| formula | symmetry | method | high-frequency dielectric constant |
|---|---|---|---|
| gadolinium zirconium oxide (GdZrO₃) | Pnma | ML-DFT-HSE06 | 5.64 |